Learned estimates of DFT results for materials that may not exist (not simulated directly):

- Ca2Pt2Sn (Immm): ML-r2SCAN ρ0λ along the best axis 8.9 ×10⁻¹⁶ Ω m²
- Ca2Pd2Pt (Immm): ML-r2SCAN ρ0λ along the best axis 18.9 ×10⁻¹⁶ Ω m²
- W2O4(AsO4) (P2_12_12_1): ML-r2SCAN+U ρ0λ along the best axis 27.5 ×10⁻¹⁶ Ω m²
- ScHfPSe (R3m): ML-r2SCAN ρ0λ along the best axis 50.6 ×10⁻¹⁶ Ω m²
- Cu8Te3Se9 (P-62m): ML-r2SCAN+rVV10 ρ0λ along the best axis 22.8 ×10⁻¹⁶ Ω m²
- Ir2NP (Pnma): ML-r2SCAN ρ0λ along the best axis 22.1 ×10⁻¹⁶ Ω m²
- Ni2Pd4Au3 (C2/m): ML-r2SCAN ρ0λ along the best axis 10.7 ×10⁻¹⁶ Ω m²
- Ba2LaMgAl10Ni12 (P3m1): ML-r2SCAN ρ0λ along the best axis 12.4 ×10⁻¹⁶ Ω m²
- NdHf2GaTe4As (R3m): ML-r2SCAN+rVV10 ρ0λ along the best axis 26.7 ×10⁻¹⁶ Ω m²
- Fe2CrSi (P4/mmm): ML-r2SCAN ρ0λ along the best axis 24.5 ×10⁻¹⁶ Ω m²
- Sr2NiPtRh4 (R3): ML-r2SCAN ρ0λ along the best axis 18.3 ×10⁻¹⁶ Ω m²
- Sc5W (Cm): ML-r2SCAN ρ0λ along the best axis 23.0 ×10⁻¹⁶ Ω m²
- YRhAl4Ge2 (R-3m): ML-r2SCAN ρ0λ along the best axis 20.5 ×10⁻¹⁶ Ω m²
- Ti3CoRh2 (P4/mmm): ML-r2SCAN ρ0λ along the best axis 8.8 ×10⁻¹⁶ Ω m²
- Ba3Zn2Pd3Pt24 (I4/mmm): ML-r2SCAN ρ0λ along the best axis 12.4 ×10⁻¹⁶ Ω m²
- Ca2ScCu9 (R-3m): ML-r2SCAN ρ0λ along the best axis 10.5 ×10⁻¹⁶ Ω m²